ZrVO4F (C2/m, no. 12) | ML-r2SCAN | estimated spin-orbit-corrected direct band-gap energy 3.3 eV
C3H14F2N2O13S2U2 (P2_1, no. 4) | ML-r2SCAN+rVV10 | estimated spin-orbit-corrected direct band-gap energy 2.4 eV
Ac2Tm2Te3S3 (P2, no. 3) | ML-r2SCAN (remark: 4f levels left out) | estimated spin-orbit-corrected direct band-gap energy 1.1 eV
Mg2PdO4 (Imma, no. 74) | ML-GW (G0W0@HSE06) | estimated spin-orbit-corrected direct band-gap energy 3.3 eV